Task: estimate the ML-r2SCAN result for orthorhombic AsCaHgSbSr (Cmc21, #36).
Answer: r²SCAN energy gap without spin-orbit interaction 0.32 eV

Task: estimate the ML-r2SCAN result for rhombohedral BiBr3 (R-3, #148).
Answer: r²SCAN energy gap without spin-orbit interaction 3.28 eV

Q: What does ML-r2SCAN give for tetragonal CsF4NaZn (I4mm, #107)?
A: The r²SCAN energy gap without spin-orbit interaction is 5.00 eV.

Q: What does ML-r2SCAN give for monoclinic NiPdTe2Zr2 (Pm, #6)?
A: The r²SCAN energy gap without spin-orbit interaction is 0.35 eV.

Q: What does ML-r2SCAN give for Na2SrP2 (I4/mmm)?
A: The r²SCAN energy gap without spin-orbit interaction is 0.65 eV.

Task: estimate the ML-r2SCAN result for triclinic BO3Se3Y3 (P-1, #2).
Answer: r²SCAN energy gap without spin-orbit interaction 1.77 eV

Q: What does ML-r2SCAN give for rhombohedral CeLa3Rb3S8 (R-3m, #166)?
A: The r²SCAN energy gap without spin-orbit interaction is 1.56 eV.

Q: What does ML-r2SCAN give for monoclinic Hf7K7Li6O39P7 (C2/c, #15)?
A: The r²SCAN energy gap without spin-orbit interaction is 4.92 eV.

Task: estimate the ML-r2SCAN result for triclinic Cl2S2Sc (P-1, #2).
Answer: r²SCAN energy gap without spin-orbit interaction 1.57 eV

Q: What does ML-r2SCAN give for AlFeSn2F14 (P3121)?
A: The r²SCAN energy gap without spin-orbit interaction is 3.34 eV.

Task: estimate the ML-r2SCAN result for monoclinic F8MgRaRhTl (C2/c, #15).
Answer: r²SCAN energy gap without spin-orbit interaction 2.34 eV

Task: estimate the ML-r2SCAN result for monoclinic ordered Ba3Sb1.5P0.5 (P21/c, #14).
Answer: r²SCAN energy gap without spin-orbit interaction 1.15 eV

Task: estimate the ML-r2SCAN result for trigonal Cd4I6S (P-3m1, #164).
Answer: r²SCAN energy gap without spin-orbit interaction 2.22 eV

Task: estimate the ML-r2SCAN result for monoclinic AlBiF6 (C2, #5).
Answer: r²SCAN energy gap without spin-orbit interaction 6.01 eV

Task: estimate the ML-r2SCAN result for GeSe (Pnma).
Answer: r²SCAN energy gap without spin-orbit interaction 1.03 eV

Q: What does ML-r2SCAN give for triclinic C28H26N4O8 (P-1, #2)?
A: The r²SCAN energy gap without spin-orbit interaction is 2.70 eV.

Task: estimate the ML-r2SCAN result for Ca3Nb2O8 (R-3m).
Answer: r²SCAN energy gap without spin-orbit interaction 4.75 eV

Q: What does ML-r2SCAN give for cubic ordered CaHf0.5Ti0.5S3 (Fm-3m, #225)?
A: The r²SCAN energy gap without spin-orbit interaction is 0.48 eV.

Task: estimate the ML-r2SCAN result for monoclinic Cs2MgS4Zn2 (C2/m, #12).
Answer: r²SCAN energy gap without spin-orbit interaction 2.98 eV

Q: What does ML-r2SCAN give for monoclinic BiIrS (P21/c, #14)?
A: The r²SCAN energy gap without spin-orbit interaction is 0.63 eV.

Task: estimate the ML-r2SCAN result for monoclinic FKO3W (P21/m, #11).
Answer: r²SCAN energy gap without spin-orbit interaction 3.85 eV

Task: estimate the ML-r2SCAN result for monoclinic Ag2O4Te (C2/c, #15).
Answer: r²SCAN energy gap without spin-orbit interaction 0.21 eV

Task: estimate the ML-r2SCAN result for triclinic Ag13BiF22Pd2 (P-1, #2).
Answer: r²SCAN energy gap without spin-orbit interaction 0.63 eV

Q: What does ML-r2SCAN give for trigonal CsInO8W2 (P-3, #147)?
A: The r²SCAN energy gap without spin-orbit interaction is 5.09 eV.

Task: estimate the ML-r2SCAN result for SbOF (P21/c).
Answer: r²SCAN energy gap without spin-orbit interaction 3.84 eV

Task: estimate the ML-r2SCAN result for monoclinic Ca3OTe2 (C2/c, #15).
Answer: r²SCAN energy gap without spin-orbit interaction 2.57 eV

Q: What does ML-r2SCAN give for monoclinic Ag2CaO2 (C2/c, #15)?
A: The r²SCAN energy gap without spin-orbit interaction is 1.53 eV.

Q: What does ML-r2SCAN give for monoclinic NbO4Y (P2/c, #13)?
A: The r²SCAN energy gap without spin-orbit interaction is 3.93 eV.

Task: estimate the ML-r2SCAN result for Sr2VWN5 (Amm2).
Answer: r²SCAN energy gap without spin-orbit interaction 1.57 eV

Q: What does ML-r2SCAN give for monoclinic H5N7O7Pt3 (Pc, #7)?
A: The r²SCAN energy gap without spin-orbit interaction is 1.73 eV.

Q: What does ML-r2SCAN give for tetragonal ordered ZnSn0.5Si0.5Sb2 (I-4, #82)?
A: The r²SCAN energy gap without spin-orbit interaction is 0.35 eV.

Task: estimate the ML-r2SCAN result for CeCuOTe (C2/m).
Answer: r²SCAN energy gap without spin-orbit interaction 0.58 eV